Estimated by a model fitted to DFT

ML-r2SCAN+rVV10 run on monoclinic ZrS3 (001) grown on rhombohedral RbDyO2 (10-14) finished: work of separation = 0.48 J/m²